Approximate values from a learned model for real and hypothetical materials:

ML-r2SCAN shifted to the HSE06 gap run on Ag6Zn3Ge3Se4S8 (space group No. 8) finished: zero-frequency electronic birefringence Δn(0) = 0.063
ML-r2SCAN+U shifted to the HSE06 gap run on CaCr3O(AsO4)3 (space group No. 11) finished: zero-frequency electronic birefringence Δn(0) = 0.055
ML-r2SCAN shifted to the HSE06 gap run on CsRhCdH6 (space group P21) finished: zero-frequency electronic birefringence Δn(0) = 0.111
ML-r2SCAN shifted to the HSE06 gap run on La3AlGeS7 (space group No. 173) finished: zero-frequency electronic birefringence Δn(0) = 0.028
ML-r2SCAN+U shifted to the HSE06 gap run on MgMn4O8F4 (space group No. 1) finished: zero-frequency electronic birefringence Δn(0) = 0.33
ML-r2SCAN shifted to the HSE06 gap run on LiBa5GaN3F5 (space group No. 62) finished: zero-frequency electronic birefringence Δn(0) = 0.128
ML-r2SCAN+rVV10 shifted to the HSE06 gap run on C18H12Lu2O14 (space group P-1) finished: zero-frequency electronic birefringence Δn(0) = 0.28
ML-r2SCAN+rVV10 shifted to the HSE06 gap run on La3AlTiTe7 (space group P63) finished: zero-frequency electronic birefringence Δn(0) = 0.147
ML-r2SCAN+U shifted to the HSE06 gap run on SnMnF6 (space group No. 12) finished: zero-frequency electronic birefringence Δn(0) = 0.0149
ML-r2SCAN+U shifted to the HSE06 gap run on Mo2V4O15 (space group No. 14) finished: zero-frequency electronic birefringence Δn(0) = 0.154
ML-r2SCAN shifted to the HSE06 gap run on Cs3LuF6 (space group C2/m) finished: zero-frequency electronic birefringence Δn(0) = 0.0027
ML-r2SCAN+U shifted to the HSE06 gap run on CoCrO3 (space group No. 148) finished: zero-frequency electronic birefringence Δn(0) = 0.0253
ML-r2SCAN shifted to the HSE06 gap run on MoPb4WO12 (space group No. 51) finished: zero-frequency electronic birefringence Δn(0) = 0.157
ML-r2SCAN+U+rVV10 shifted to the HSE06 gap run on Cs3VBr6 (space group No. 14) finished: zero-frequency electronic birefringence Δn(0) = 0.0084
ML-r2SCAN+U shifted to the HSE06 gap run on Cr3Ru3O16 (space group No. 58) finished: zero-frequency electronic birefringence Δn(0) = 0.271
ML-r2SCAN+rVV10 shifted to the HSE06 gap run on C5H9N2O8Y (space group No. 20) finished: zero-frequency electronic birefringence Δn(0) = 0.062
ML-r2SCAN shifted to the HSE06 gap run on K5ReO6 (space group No. 12) finished: zero-frequency electronic birefringence Δn(0) = 0.0175
ML-r2SCAN shifted to the HSE06 gap run on CuYOTe (space group No. 129) finished: zero-frequency electronic birefringence Δn(0) = 0.066
ML-r2SCAN shifted to the HSE06 gap run on MgPBr5 (space group P21/c) finished: zero-frequency electronic birefringence Δn(0) = 0.091
ML-r2SCAN shifted to the HSE06 gap run on Rb2LiNpO4 (space group No. 10) finished: zero-frequency electronic birefringence Δn(0) = 0.159
ML-r2SCAN+rVV10 shifted to the HSE06 gap run on C8H14Cl2I2O2 (space group No. 14) finished: zero-frequency electronic birefringence Δn(0) = 0.173
ML-r2SCAN shifted to the HSE06 gap run on Ba4BiScTi4O15 (space group No. 65) finished: zero-frequency electronic birefringence Δn(0) = 0.0122
ML-r2SCAN+rVV10 shifted to the HSE06 gap run on C4H14VB8O6 (space group No. 2) finished: zero-frequency electronic birefringence Δn(0) = 0.101
ML-r2SCAN+rVV10 shifted to the HSE06 gap run on Rb2Y2USe6 (space group No. 12) finished: zero-frequency electronic birefringence Δn(0) = 0.149